Estimates, from a fitted model

For each compound: ML-estimated energy of formation [eV/atom]; ML-estimated linear thermal expansion coefficient [10⁻⁶/K]
BiSeBr0.89F0.11 -0.58, 22
Cd3As -0.06, 21
Mn2PdF8 -2.32, 18
AlH5SN2 -0.56, 18
Cr2Cl5 -1.38, 22
Ta2Pb2O15Se4 -1.65, 13
IrW2 -0.10, 6.0
O2VGa -2.10, 10
TlBe13 0.04, 10
KCdBr3 [Pnma, No. 62] -1.48, 31
LuCr2 0.02, 10
In12Se -0.11, 25
Cr3F -0.81, 13
Rb2PdBr4 -1.41, 44
VNi2S -0.54, 14
NdS3 -1.59, 13